# ML estimates for materials that may not exist (not first-principles results)

Calculations on Y2MgAl3 (space group P63/mmc) with ML-DFT (r2SCAN) yield a C11 of 144 GPa. With ML-DFT (r2SCAN), we obtain for Ag4IrRuPt6 (space group Amm2) a C11 of 327 GPa. With ML-DFT (r2SCAN), we obtain for Mn3Nb3V5Zn2N2 (space group #193) a C11 of 309 GPa. Calculations on Ta4Au (space group #69) with ML-DFT (r2SCAN) yield a C11 of 264 GPa. With ML-DFT (r2SCAN), we obtain for AgFe2Sc9 (space group P6/mmm) a C11 of 113 GPa. Calculations on SiS3 (space group #51) with ML-r²SCAN+rVV10 yield a C11 of 56 GPa. Calculations on Nd7Y3GaPt11 (space group #160) with ML-DFT (r2SCAN) yield a C11 of 152 GPa. With ML-DFT (r2SCAN), we obtain for Ba7Ca (space group #225) a C11 of 15 GPa. With ML-r²SCAN+U, we obtain for CaV4O9 (space group #85) a C11 of 198 GPa. With ML-DFT (r2SCAN), we obtain for ScCo2B4Rh2 (space group #225) a C11 of 393 GPa. With ML-r²SCAN+rVV10, we obtain for Ba2CaPb2Sb4 (space group #59) a C11 of 62 GPa. Calculations on La2Ga3PtAl2 (space group #156) with ML-DFT (r2SCAN) yield a C11 of 140 GPa. Calculations on Sc4PuTe3 (space group I4/mmm) with ML-DFT (r2SCAN) yield a C11 of 126 GPa. Calculations on SrZrGe4Al2 (space group #187) with ML-DFT (r2SCAN) yield a C11 of 134 GPa. With ML-r²SCAN+rVV10, we obtain for Te2S (space group #5) a C11 of 32 GPa. With ML-r²SCAN+rVV10, we obtain for PdV2Se2S4 (space group #12) a C11 of 44 GPa. With ML-DFT (r2SCAN), we obtain for Sc2ZrAg4Sn4 (space group #71) a C11 of 127 GPa. Calculations on La3SiIrPtSn3 (space group P-6) with ML-DFT (r2SCAN) yield a C11 of 136 GPa. Calculations on PrCdGa (space group #189) with ML-DFT (r2SCAN) yield a C11 of 112 GPa. With ML-DFT (r2SCAN), we obtain for ScAl2Ga4Cu6 (space group #44) a C11 of 218 GPa. With ML-DFT (r2SCAN), we obtain for CoSi2Ni2O7 (space group #3) a C11 of 249 GPa. With ML-DFT (r2SCAN), we obtain for Nb3Ca4Ag (space group #123) a C11 of 84 GPa. With ML-DFT (r2SCAN), we obtain for TaCoNiIr (space group #47) a C11 of 401 GPa. Calculations on Ca2ScAsO6 (space group #146) with ML-r²SCAN+U yield a C11 of 297 GPa.